Task: estimate the ML-HSE06 result for amorphous Si50Mg41Al9 oxide (remark: a learned potential made the glass).
Answer: estimated Eg (with band tails) 5.40 eV

Task: estimate the ML-HSE06 result for non-crystalline S0.42Ge0.28Si0.18Sb0.12 (remark: a learned potential made the glass).
Answer: estimated band gap Eg excluding band-tail states 1.96 eV

Q: What does ML-r2SCAN give for non-crystalline silicon titanium magnesium oxynitride (Si0.59Ti0.31Mg0.1O1.382N0.345) (remark: a learned potential made the glass)?
A: The estimated Eg (with band tails) is 2.20 eV.

Task: estimate the ML-HSE06 result for amorphous Ge26Ga18Si9Te36Se11 (remark: a learned potential made the glass).
Answer: estimated band gap Eg excluding band-tail states 1.61 eV